monoclinic ScHf3Zr2N6 [C2/m] by ML-DFT (r2SCAN) → bulk modulus 260 GPa
LaHfSn4 [Amm2] by ML-DFT (r2SCAN) → bulk modulus 70 GPa
cubic Hf6Pd16Ga7 [Fm-3m] by ML-DFT (r2SCAN) → bulk modulus 170 GPa
orthorhombic FrNbO3 [Amm2] by ML-DFT (r2SCAN) → bulk modulus 70 GPa
monoclinic BaTiN2O8 [C2/m] by ML-DFT (r2SCAN) → bulk modulus 37 GPa
orthorhombic SrBi2SnO8 [Cmmm] by ML-DFT (r2SCAN) → bulk modulus 133 GPa
hexagonal Li2ThPt3 [P6/mmm] by ML-DFT (r2SCAN) → bulk modulus 126 GPa
SrLaO3 [P21/m] by ML-DFT (r2SCAN) → bulk modulus 66 GPa